Estimates for ideal, clean interfaces

formula  method  work of separation [J m⁻²]
Fm-3m NbC(100) on P63/mmc Ta4AlC3(0001)  ML-r2SCAN+rVV10  3.89
trigonal SrMg$_{2}$N$_{2}$(10$\bar{1}$1)/antifluorite Li$_{2}$O(111)  ML-r2SCAN+rVV10  0.61
tetragonal Ti$_{4}$O$_{5}$(101)/tetragonal Ta$_{2}$Ni(211)  ML-r2SCAN+rVV10  4.23
bcc Li(100)/cubic LuMg(100)  ML-r2SCAN+rVV10  1.45